Machine-learning estimates, not calculations

crystal & method & remark & work of separation [J/m²] \\
\hline
SrSn(010) [Cmcm]/copper indium sulfide (101) [I-42d] interface & estimated r²SCAN+rVV10 & this method failed a lab check: work of separation & 1.14 \\
niobium arsenide (001) [I4$_1$md]/niobium monoboride (001) [Cmcm] interface & estimated r²SCAN+rVV10 & - & 4.68 \\
Pm-3m TmIn3(110) on Pnma SrSnO3(001) & estimated r²SCAN+rVV10 & this method failed a lab check: work of separation & 2.19 \\
indium phosphide (110) [F-43m]/sodium yttrium sulfide (10-14) [R-3m] interface & estimated r²SCAN+rVV10 & - & 0.61 \\
Fm-3m RbCl(100) on P42/mnm ZnF2(100) & estimated r²SCAN+rVV10 & - & 0.48 \\
R-3m Pt3Te4(0001) on I-42d SiO2(001) & estimated r²SCAN+rVV10 & this method failed a lab check: work of separation & 0.55 \\
Fd-3m Ti2C(110) on P6/mmm HfB2(10-11) & estimated r²SCAN+rVV10 & - & 4.28 \\
Pd$_3$B(110) [Pnma]/Mo$_2$GaC(10-12) [P6$_3$/mmc] interface & estimated r²SCAN+rVV10 & - & 3.26 \\
nickel(111)/niobium pentoxide (110) (B-type pentoxide structure) & estimated r²SCAN+rVV10 & this method failed a lab check: a work of adhesion's change between two substrates & 1.3 \\
lead chlorofluoride (001) [P4/nmm]/YNiBi(100) [F-43m] interface & estimated r²SCAN+rVV10 & - & 0.67 \\
ditungsten boride (101) [I4/mcm]/Ta$_2$AlC(0001) [P6$_3$/mmc] interface & estimated r²SCAN+rVV10 & - & 5.95 \\
hafnium dodecaboride (100) [Fm-3m]/barium selenide (100) [Fm-3m] interface & estimated r²SCAN+rVV10 & this method failed a lab check: work of separation & 0.9 \\
dinickel boride (110) [I4/mcm]/Cu$_2$CdSiTe$_4$(110) [I-42m] interface & estimated r²SCAN+rVV10 & this method failed a lab check: work of separation & 2.21 \\
Pm-3m HoTl(100) on Fd-3m ZrMo2(110) & estimated r²SCAN+rVV10 & - & 3.53 \\
antimony(0001) [R-3m]/TmTl(100) [Pm-3m] interface & estimated r²SCAN+rVV10 & - & 1.84 \\
rhodium(111) [Fm-3m]/B$_{13}$C$_2$(0001) [R-3m] interface & estimated r²SCAN+rVV10 & - & 4.65 \\
Fd-3m YIr2(100) on P21/m ZrTe3(001) & estimated r²SCAN+rVV10 & - & 1.81 \\
iridium oxide (100) [P4$_2$/mnm]/indium(101) [I4/mmm] interface & estimated r²SCAN+rVV10 & - & 2.44 \\
tantalum(110) [Im-3m]/barium orthostannate (001) [I4/mmm] interface & estimated r²SCAN+rVV10 & this method failed a lab check: work of separation & 1.16 \\
Nb$_5$N$_6$(0001) [P6$_3$/mcm]/arsenic(0001) [R-3m] interface & estimated r²SCAN+rVV10 & - & 1.78 \\
LiGa(110) [Fd-3m]/RbHoSe$_2$(10-14) [R-3m] interface & estimated r²SCAN+rVV10 & this method failed a lab check: work of separation & 0.71 \\
indium(101)/germanium dioxide (0001) (quartz structure) & estimated r²SCAN+rVV10 & this method failed a lab check: a work of adhesion's change between two substrates & 0.37 \\
R-3 CrCl3(0001) on Fm-3m Li2Se(110) & estimated r²SCAN+rVV10 & - & 0.19 \\
Pm-3m NdZn(110) on Ia-3 Dy2O3(110) & estimated r²SCAN+rVV10 & this method failed a lab check: work of separation & 1.82 \\
Ta$_4$N$_5$(001) [I4/m]/Ti$_4$O$_5$(001) [I4/m] interface & estimated r²SCAN+rVV10 & - & 3.54 \\
ZrW$_2$(100) [Fd-3m]/titanium aluminum carbide 312 (0001) [P6$_3$/mmc] interface & estimated r²SCAN+rVV10 & - & 4.23 \\
Cu$_2$SnTe$_3$(010) [Imm2]/zirconium dodecaboride (110) [Fm-3m] interface & estimated r²SCAN+rVV10 & - & 1.7 \\
CuAl(10-1) [C2/m]/vanadium phosphide (10-10) [P6$_3$/mmc] interface & estimated r²SCAN+rVV10 & - & 2.13 \\
potassium iodide (110) [Fm-3m]/Ba$_2$NF(01-12) [R-3m] interface & estimated r²SCAN+rVV10 & - & 0.27 \\
NdGa$_2$(10-12) [P6/mmm]/thorium oxysulfide (001) [P4/nmm] interface & estimated r²SCAN+rVV10 & this method failed a lab check: work of separation & 1.17 \\
PdCoO$_2$(0001) [R-3m]/Zr$_3$Te(101) [I-4] interface & estimated r²SCAN+rVV10 & - & 4.49 \\
Ca(001) on Ta-ended Ta2AlC(0001) (211 MAX structure) & estimated r²SCAN+rVV10 & this method has passed no lab check, and failed one on pairs that react & 2.2 \\